Properties predicted by machine learning for real and hypothetical materials.

## InGaO₃(10-12) on top of YNiBi(110)
ML-r²SCAN+rVV10 results
remark: this method failed a lab check
work of separation: 2.05 J/m²